# Neural-network predictions for real and hypothetical materials (not calculations)

orthorhombic InSn4 in Imma, (105) face
functional: ML-r2SCAN
work function: 4.2 eV

triclinic BeBi7Pd15Zn in P1, (101) face
functional: ML-r2SCAN
work function: 4.4 eV

Nb2W in I4/mmm, (211) surface
functional: ML-r2SCAN
work function: 3.9 eV

rhombohedral Ag2Pd17 in R-3m, (01-12) face
functional: ML-r2SCAN
work function: 5.0 eV